Surrogate-model predictions

Formula & Space group & Case & Theory & Result \\
\hline
LaAlO3 & R-3c & N interstitial, q = -3, rhombohedral & ML-predicted r2SCAN & migration barrier 1.7 eV \\
wurtzite AlN & - & Ru in interstitial configuration in the 0 charge state & ML-predicted r2SCAN & migration barrier 1.58 eV \\
MoS2 & P63/mmc & Ga_i(+3), bulk 2H & ML-predicted HSE06 & migration barrier 1.1 eV \\
bulk hexagonal BN & - & interstitial Ru atoms carrying total charge +1 & surrogate HSE06 & diffusion barrier 0.6 eV \\
ZnS & - & Ge_int in the +2 charge state, zinc-blende & estimated HSE06 & activation energy for migration 0.9 eV \\
Si2N2O & Cmc21 & interstitial Sn atoms carrying total charge +2, orthorhombic & surrogate HSE06 & migration barrier 0.93 eV \\
Al2O3 & C2/m & +1 state of the Ta interstitial, θ-phase & ML-estimated r2SCAN & migration barrier 0.95 eV \\
crystalline InGaZnO4, with Ga and Zn ordered in rows & - & interstitially diffusing Mn with charge +4 & ML-estimated HSE06 & hopping barrier for long-range diffusion 1.38 eV \\